ML estimates (not first-principles results):

Task: estimate the ML-r²SCAN+rVV10 result for MgCd2Te2S (space group Imm2).
Answer: formation enthalpy -0.80 eV atom⁻¹

Q: What does ML-r²SCAN+rVV10 give for CuPd(110) on TaN-ended Ta2N(−12−11) (ε-Fe2N structure) (remark: this method failed a lab check)?
A: The work of interfacial separation per unit area is 3.91 J/m^2.

Q: What does ML-r²SCAN+D3 give for amorphous Ge17Si4Te79 (remark: a learned potential made the glass)?
A: The predicted electronic band gap ignoring tail states is 0.96 eV.

Q: What does ML-HSEsol give for hexagonal Al6GaCo7O14 (space group P6322)?
A: The predicted E_gap is 2.53 eV.

Q: What does ML-HSE06 give for C replacing P in monoclinic YP5 (space group P21/m) (remark: further charges may be stable)?
A: The (-/0) defect level above the top of the valence band is 0.25 eV.

Task: estimate the ML-r²SCAN result for a neutral missing W atom in triclinic W4Pt6AgNi2Ca4 (space group P-1) (W-rich).
Answer: formation energy E_f 1.75 eV

Q: What does ML-r²SCAN+rVV10 with HSE06 band edges give for the TiSi2(010) (Cmcm)/La2Sn2O7(100) (Fd-3m) interface (remark: this method failed a lab check)?
A: The n-SBH is 0.59 eV.

Q: What does ML-r²SCAN give for the (20-1) surface of Na2Au3Si4O8 (space group Cm)?
A: The work function φ is 4.95 eV.

Task: estimate the ML-HSE06 + SOC result for InGaAs (In fraction 0.5625)/InGaSb (In fraction 0.3125) grown on Zn0.5Mg0.5Se(001) (remark: this method failed a lab check).
Answer: conduction band offset of In0.3125Ga0.6875Sb with respect to In0.5625Ga0.4375As 0.58 eV

Task: estimate the ML-r²SCAN+rVV10 result for monoclinic Sr3AsP (space group C2/c).
Answer: formation enthalpy -1.24 eV atom⁻¹

Task: estimate the ML-HSE06 + SOC result for Ge/In0.3125Ga0.6875As on Si0.21875Ge0.78125(001) (remark: this method failed a lab check).
Answer: conduction band offset of In0.3125Ga0.6875As with respect to Ge -0.30 eV

Task: estimate the ML-r²SCAN with HSE06 band edges result for Mn replacing Ta in monoclinic Ta2O5 (space group Cc) (in the growth that favours it most) (remark: further charges may be stable).
Answer: formation energy (EF = Eg/2) 1.05 eV

Task: estimate the ML-r²SCAN+rVV10 result for Na2MgGeO4 (space group Pc).
Answer: shear modulus 31.2 GPa

Task: estimate the ML-r²SCAN result for the orthorhombic Ga2Ca2C3 (110) surface (space group Cmmm).
Answer: E_surf 0.93 J/m^2

Q: What does ML-r²SCAN+rVV10 give for single-layer MoSi2N4 in contact with IrO2(110)?
A: The ideal work of separation (unrelaxed) is 0.51 J/m^2.

Task: estimate the ML-r²SCAN result for trigonal Al2MnTi8Sb3 (space group P3m1).
Answer: formation enthalpy -0.45 eV atom⁻¹

Task: estimate the ML-r²SCAN with HSE06 band edges result for a missing Si atom in orthorhombic Ca2Si (space group Pnma) (in the growth that favours it most) (remark: further charges may be stable).
Answer: formation energy (EF = Eg/2) 0.45 eV

Task: estimate the ML-r²SCAN result for Zn and Si on each other's sites in Zn2SiO4 (space group Fddd) (charge: 0).
Answer: formation energy of a pair of neighbouring anti-site defects 3.60 eV

Q: What does ML-r²SCAN give for Ge in dilute solid solution in cubic Ni (space group Fm-3m)?
A: The ΔH_sol (elemental solute reference) is -0.78 eV.

Task: estimate the ML-r²SCAN with HSE06's shift result for amorphous Ni64Pb20Ti9Sr7 oxide (remark: a learned potential made the glass; this method failed a lab check).
Answer: predicted optical band gap (Tauc) 3.29 eV

Q: What does ML-r²SCAN give for tetragonal ordered SrTiIn4Si0.5Sn0.5Os2 (space group P4/mmm)?
A: The bare plasma frequency ωpl is 2.78 eV.

Q: What does ML-HSE06 + SOC give for AlPSb (Sb fraction 0.4375)/InAlAs (In fraction 0.5625) grown on AlP0.4375Sb0.5625(001) (remark: this method failed a lab check)?
A: The valence band offset of AlP0.5625Sb0.4375 with respect to In0.5625Al0.4375As is 0.09 eV.

Task: estimate the ML-r²SCAN result for monoclinic AgGeSbSe3 (space group P21/c).
Answer: incompressibility 19.8 GPa

Task: estimate the ML-r²SCAN result for rhombohedral ordered Ba0.5Ca0.5La (space group R-3).
Answer: bare plasma frequency ωpl 1.57 eV

Task: estimate the ML-r²SCAN with HSE06 band edges result for Al replacing Hf in tetragonal HfBa2O4 (space group I4/mmm) (in the growth that favours it most) (remark: further charges may be stable).
Answer: formation energy (EF = Eg/2) 0.14 eV

Q: What does ML-r²SCAN+rVV10 give for tetragonal La2InSe4 (space group I-42d)?
A: The incompressibility is 60 GPa.

Q: What does ML-r²SCAN give for the rhombohedral Y8P3NS4 (0001) surface (space group R-3m)?
A: The work function φ is 4.34 eV.

Q: What does ML-r²SCAN+rVV10 with HSE06 band edges give for single-layer BiOBr in contact with Nb(100) (remark: this method failed a lab check)?
A: The n-SBH is -0.75 eV.

Task: estimate the ML-r²SCAN result for amorphous Al71Si23Sc6 oxide (remark: a learned potential made the glass).
Answer: energy of formation -3.11 eV atom⁻¹

Task: estimate the ML-r²SCAN result for the Cu2Sb/AlGaN2(000-1) metal-semiconductor junction.
Answer: interface energy 1.83 J/m^2

Q: What does ML-r²SCAN give for Sb in dilute solid solution in fcc Al?
A: The ΔH_sol (elemental solute reference) is 1.37 eV.

Task: estimate the ML-r²SCAN result for monoclinic Mo2ScSr3O9 (space group C2).
Answer: predicted E_gap 0.00 eV